Estimated by a model fitted to DFT

We ran surrogate r2SCAN+rVV10 on ThIr$_{5}$(10-10) on top of Cu$_{3}$Al(001) and found that its work of separation is 4.28 J/m².

When AuZn(111) on top of MgAu(100) is calculated with surrogate r2SCAN+rVV10, the work of separation is 2.45 J/m².

We ran surrogate r2SCAN+rVV10 on Th(100) on top of Ac(100) and found that its work of separation is 1.63 J/m².

When YB$_{12}$(110) on top of Cs(110) is calculated with surrogate r2SCAN+rVV10, the work of separation is 1.15 J/m².